Neural-network predictions for real and hypothetical materials (not calculations)

Q: What does ML-HSE06 give for vanadium on the Hf site in BaHf2O5 (C2/m, #12) (remark: further charges may be stable)?
A: The transition level above valence band (0/-1) is 2.63 eV.

Task: estimate the ML-r²SCAN with HSE06 band edges result for S on Hg's site in Mg3HgS4 (Pmn21) (remark: further charges may be stable).
Answer: transition level above valence band (0/-1) 2.14 eV

Q: What does ML-HSE06 give for Mg on the Ge site in CsCuGeS4 (P212121, #19) (remark: further charges may be stable)?
A: The transition level above valence band (0/-1) is 0.88 eV.

Q: What does ML-HSE06 give for a Te vacancy in LiZn6In3Ag2Te12 (I-42m, #121) (remark: further charges may be stable)?
A: The transition level above valence band (0/-1) is 1.35 eV.

Task: estimate the ML-r²SCAN with HSE06 band edges result for Sn on Bi's site in Bi2Si3O9 (P63/m) (remark: further charges may be stable).
Answer: transition level above valence band (0/-1) 2.35 eV

Task: estimate the ML-HSE06 result for Ni on the Mg site in MgSeO4 (Pnma, #62) (remark: further charges may be stable).
Answer: transition level above valence band (0/-1) 5.06 eV

Task: estimate the ML-r²SCAN with HSE06 band edges result for Al on the Ti site in BaTiF6 (R-3m, #166) (remark: further charges may be stable).
Answer: transition level above valence band (0/-1) 2.63 eV

Task: estimate the ML-r²SCAN with HSE06 band edges result for N on the O site in SrCu2O2 (I41/amd, #141) (remark: further charges may be stable).
Answer: transition level above valence band (0/-1) 1.35 eV

Task: estimate the ML-HSE06 result for antisite Te on the Cd sublattice in ordered Cd0.8Mg0.2Te (R3m, #160) (remark: further charges may be stable).
Answer: transition level above valence band (0/-1) 1.41 eV

Task: estimate the ML-HSE06 result for C on P's site in HgPbP14 (Pnma) (remark: further charges may be stable).
Answer: transition level above valence band (0/-1) 0.57 eV

Task: estimate the ML-HSE06 result for Zn on the N site in BN (P63mc, #186) (remark: further charges may be stable).
Answer: transition level above valence band (0/-1) 3.51 eV

Q: What does ML-HSE06 give for Nb on Zr's site in ZrGeO4 (I41/a) (remark: further charges may be stable)?
A: The transition level above valence band (0/-1) is 5.47 eV.

Q: What does ML-r²SCAN+rVV10 with HSE06 band edges give for Sb on the Ge site in GeS2 (P42/nmc, #137) (remark: further charges may be stable)?
A: The transition level above valence band (0/-1) is 1.35 eV.

Task: estimate the ML-HSE06 result for Co on the Li site in orthopyroxene LiInGe2O6 (remark: further charges may be stable).
Answer: transition level above valence band (0/-1) 4.90 eV

Q: What does ML-r²SCAN with HSE06 band edges give for N on the O site in LiAu(IO3)4 (P1, #1) (remark: further charges may be stable)?
A: The transition level above valence band (0/-1) is 2.25 eV.

Task: estimate the ML-r²SCAN with HSE06 band edges result for P on the S site in AgAlS2 (I-42d, #122) (remark: further charges may be stable).
Answer: transition level above valence band (0/-1) 1.56 eV

Q: What does ML-DD-RSH-CAM give for N vacancy in Ca2CuNSe (P4/mmm) (remark: further charges may be stable)?
A: The transition level above valence band (0/-1) is 2.03 eV.

Task: estimate the ML-HSE06 result for Li on the Cd site in CdSe (F-43m, #216) (remark: further charges may be stable).
Answer: transition level above valence band (0/-1) 0.07 eV

Task: estimate the ML-r²SCAN with HSE06 band edges result for the N self-interstitial in Hf3BN5 (Pnma, #62) (remark: further charges may be stable).
Answer: transition level above valence band (0/-1) 1.15 eV

Q: What does ML-DD-RSH-CAM give for Mg on the In site in monoclinic double perovskite Sr2InNbO6 (remark: further charges may be stable)?
A: The transition level above valence band (0/-1) is 1.68 eV.

Task: estimate the ML-r²SCAN+rVV10 with HSE06 band edges result for La on Hg's site in Hg2BeTe3 (Cmc21) (remark: further charges may be stable).
Answer: transition level above valence band (0/-1) 1.14 eV

Q: What does ML-HSE06 give for Li on the Be site in BeIn2S4 (Fd-3m, #227) (remark: further charges may be stable)?
A: The transition level above valence band (0/-1) is 0.20 eV.

Q: What does ML-r²SCAN with HSE06 band edges give for antisite S on the Si sublattice in SiS2 (I-42d, #122) (remark: further charges may be stable)?
A: The transition level above valence band (0/-1) is 2.39 eV.

Q: What does ML-r²SCAN+rVV10 with HSE06 band edges give for Sb on the Ge site in Ag2CdGeSe4 (I-42m, #121) (remark: further charges may be stable)?
A: The transition level above valence band (0/-1) is 0.92 eV.

Task: estimate the ML-HSE06 result for a F vacancy in NaSbF6 (R-3, #148) (remark: further charges may be stable).
Answer: transition level above valence band (0/-1) 5.81 eV

Q: What does ML-HSE06 give for As on Te's site in Ba3Te2O9 (P63/mmc) (remark: further charges may be stable)?
A: The transition level above valence band (0/-1) is 1.18 eV.

Task: estimate the ML-DD-RSH-CAM result for Li on Hg's site in HgZn3Te4 (Pmn21) (remark: further charges may be stable).
Answer: transition level above valence band (0/-1) 0.02 eV

Task: estimate the ML-HSE06 result for Cl on O's site in Ca3(PO4)2 (R-3m) (remark: further charges may be stable).
Answer: transition level above valence band (0/-1) 4.92 eV

Task: estimate the ML-r²SCAN with HSE06 band edges result for N on O's site in BaAu2O4 (I41/a) (remark: further charges may be stable).
Answer: transition level above valence band (0/-1) 2.48 eV

Task: estimate the ML-r²SCAN+rVV10 with HSE06 band edges result for N on the S site in CsTmS2 (R-3m, #166) (remark: further charges may be stable; 4f levels left out).
Answer: transition level above valence band (0/-1) 0.91 eV

Task: estimate the ML-HSE06 result for Cl on the O site in Ca5Ga6O14 (Cmc21, #36) (remark: further charges may be stable).
Answer: transition level above valence band (0/-1) 4.32 eV

Task: estimate the ML-r²SCAN with HSE06 band edges result for N on the O site in KTlO2 (R-3m, #166) (remark: further charges may be stable).
Answer: transition level above valence band (0/-1) 1.58 eV